ML estimates for materials that may not exist:

When the Be₃Sn–a-HfO₂ interface, with 4.5 O/nm² at the interface is calculated with ML-r2SCAN meta-GGA (remark: a learned potential made the glass), the unrelaxed work of separation is 3.65 J/m².